Machine-learning estimates for real and hypothetical materials (not simulated directly):

ML-r2SCAN meta-GGA run on CaMg2As2 in No. 164 (remark: without LO-TO splitting) finished: top zone-centre optical mode = 283 1/cm
ML-r2SCAN+U run on MgFeSi2O6 in No. 15 (remark: without LO-TO splitting) finished: top zone-centre optical mode = 1046 1/cm
ML-r2SCAN meta-GGA run on LiTaWO6 in Cm (remark: without LO-TO splitting) finished: top zone-centre optical mode = 972 1/cm
ML-r2SCAN meta-GGA run on Na4Al3GaO8 in P-3m1 (remark: without LO-TO splitting) finished: top zone-centre optical mode = 780 1/cm
ML-r2SCAN+rVV10 run on LiSr2GaS4 in No. 11 (remark: without LO-TO splitting) finished: top zone-centre optical mode = 429 1/cm
ML-r2SCAN meta-GGA run on SrPt3In3 in No. 59 (remark: without LO-TO splitting) finished: top zone-centre optical mode = 180 1/cm
ML-r2SCAN meta-GGA run on BaLu2Sn2O7F2 in No. 2 (remark: without LO-TO splitting) finished: top zone-centre optical mode = 719 1/cm
ML-r2SCAN+U run on Cr3WO6 in No. 148 (remark: without LO-TO splitting) finished: top zone-centre optical mode = 740 1/cm
ML-r2SCAN meta-GGA run on K6ThInH9Au4 in P-1 (remark: without LO-TO splitting) finished: top zone-centre optical mode = 1822 1/cm
ML-r2SCAN meta-GGA run on CsNb3O8 in No. 11 (remark: without LO-TO splitting) finished: top zone-centre optical mode = 947 1/cm
ML-r2SCAN meta-GGA run on K6Na18Nb8Bi2O37 in C2/m (remark: without LO-TO splitting) finished: top zone-centre optical mode = 799 1/cm
ML-r2SCAN+U run on PrMo3(BO3)4 in No. 155 (remark: without LO-TO splitting) finished: top zone-centre optical mode = 1335 1/cm
ML-r2SCAN meta-GGA run on FrZnF3 in R-3 (remark: without LO-TO splitting) finished: top zone-centre optical mode = 440 1/cm
ML-r2SCAN meta-GGA run on Sr4Sn2Te3Se3O12 in No. 63 (remark: without LO-TO splitting) finished: top zone-centre optical mode = 781 1/cm
ML-r2SCAN+rVV10 run on LaScTe2 in R3m (remark: without LO-TO splitting) finished: top zone-centre optical mode = 206 1/cm
ML-r2SCAN+U run on Fe3GaS6 in No. 62 (remark: without LO-TO splitting) finished: top zone-centre optical mode = 396 1/cm
ML-r2SCAN meta-GGA run on In8H24CN3 in No. 164 (remark: without LO-TO splitting) finished: top zone-centre optical mode = 3430 1/cm
ML-r2SCAN meta-GGA run on HfSiTe4 in No. 14 (remark: without LO-TO splitting) finished: top zone-centre optical mode = 372 1/cm
ML-r2SCAN meta-GGA run on Rb4HgV5O15Cl in No. 75 (remark: without LO-TO splitting) finished: top zone-centre optical mode = 1038 1/cm
ML-r2SCAN+U run on MgMnTi2O6 in No. 15 (remark: without LO-TO splitting) finished: top zone-centre optical mode = 793 1/cm
ML-r2SCAN+U run on TeMoS6 in No. 148 (remark: without LO-TO splitting) finished: top zone-centre optical mode = 442 1/cm
ML-r2SCAN meta-GGA run on K3Ta(O2)4 in No. 63 (remark: without LO-TO splitting) finished: top zone-centre optical mode = 990 1/cm
ML-r2SCAN meta-GGA run on Mg2TiO4 in C2 (remark: without LO-TO splitting) finished: top zone-centre optical mode = 713 1/cm
ML-r2SCAN+rVV10 run on Tl2CdGeO4 in No. 31 (remark: without LO-TO splitting) finished: top zone-centre optical mode = 756 1/cm